Output of a DFT surrogate.

formula; space group; system; theory; remark; result
ordered Ba0.5Ca0.5S; P-3m1; -; ML-DFT-HSE06; -; predicted band gap 3.0 eV
Y3RuAl3Sb2; P4/m; -; ML-DFT-r2SCAN; -; bulk modulus 84 GPa
Ir alloyed with Se (T = 650 K); -; -; ML-DFT-r2SCAN; -; free energy of segregation to grain boundaries -1.4 eV
LiRuF4; P21/c; -; ML-DFT-r2SCAN; -; formation energy -2.3 eV per atom
Zr9Bi8B4As2P; P3m1; -; ML-DFT-r2SCAN; -; plasma frequency 3.0 eV
ScNiRuAl; P1; -; ML-DFT-r2SCAN; -; plasma frequency 1.7 eV
Pb(001)/Nb2C(0001); -; -; ML-r2SCAN+rVV10; this method failed a lab check; work of separation 2.5 J/m²
a-La24.4Si12.6Ta3.7O35.6N23.7; -; -; ML-DFT-HSE06; a learned potential made the glass; predicted gap with tail states 3.7 eV
Fm-3m SrS(100)/Fm-3m LiH(100); -; -; ML-r2SCAN+rVV10; this method failed a lab check; work of separation 0.4 J/m²
CeSnO4; Cmmm; (111) surface; ML-DFT-r2SCAN; -; ionization potential 6.8 eV
Co5Rh2Ge2; C2/m; -; ML-DFT-HSE06; -; predicted band gap 0.0 eV
CuPd(110)/Nb2O5(110); -; -; ML-r2SCAN+rVV10 with HSE06 band edges; -; electron barrier 1.4 eV
KSiSe3; P-1; -; ML-DFT-HSE06; -; predicted band gap 2.4 eV
monolayer PtSe2 on Ru(0001); -; -; ML-r2SCAN+rVV10; -; unrelaxed work of separation 1.9 J/m²
Rb2GeSe4; R3; -; ML-DFT-r2SCAN; -; electronic permittivity by r2SCAN 4.5
Ca2IrAu; P4/mmm; -; ML-DFT-r2SCAN; -; plasma frequency 4.5 eV